Machine-learning estimates, not calculations

surrogate HSE06 hybrid DFT run on wurtzite gallium(III) nitride [P6₃mc], arsenic-nickel pair (As_{N}–Niᵢ) finished: binding energy E_b (As_{N}⁰ + Niᵢ⁺ → (As_{N}-Niᵢ)⁺, energy cost of separating the pair) = 0.31 eV
estimated HSE06 hybrid DFT run on low quartz (silicon dioxide), hafnium-lithium pair (Hf_{Si}–Li_{Si}) finished: binding energy E_b (neutral defects, energy cost of separating the pair) = 1.72 eV
ML-estimated HSE06 hybrid DFT run on ceria (cerium(IV) oxide), silicon-cobalt pair (Si_{Ce}–Coᵢ) finished: binding energy E_b (Si_{Ce}⁰ + Coᵢ³⁺ → (Si_{Ce}-Coᵢ)³⁺, energy cost of separating the pair) = 1.26 eV
ML-predicted HSE06 hybrid DFT run on zinc-blende gallium(III) arsenide, tin-sodium pair (Sn_{Ga}–Naᵢ) finished: binding energy E_b (Sn_{Ga}⁺ + Naᵢ⁺ → (Sn_{Ga}-Naᵢ)²⁺, energy cost of separating the pair) = -0.31 eV
ML-HSE06 hybrid DFT run on 4H-carborundum, magnesium-nitrogen pair (Mg_{Si}–Nᵢ) finished: binding energy E_b (Mg_{Si}⁰ + Nᵢ⁺ → (Mg_{Si}-Nᵢ)⁺, energy cost of separating the pair) = 2 eV
surrogate HSE06 hybrid DFT run on ordered Hf₀.₅Zr₀.₅O₂ [Pc], indium-titanium pair (In_{Hf}–Ti_{Hf}), modeled as an ordered alloy finished: binding energy E_b (neutral defects, energy cost of separating the pair) = 0.21 eV
ML-estimated HSE06 hybrid DFT run on molybdenite (molybdenum(IV) sulfide) [P6₃/mmc], rhenium-strontium pair (Re_{Mo}–Sr_{Mo}) finished: binding energy E_b (E_F at midgap, energy cost of separating the pair) = 0.98 eV
ML-predicted HSE06 hybrid DFT run on diamond cubic Si [Fd-3m], Sn on Si's site next to Ta on Si's site finished: binding energy E_b (Sn_{Si}⁰ + Ta_{Si}⁰ → (Sn_{Si}-Ta_{Si})⁰, energy cost of separating the pair) = 0.08 eV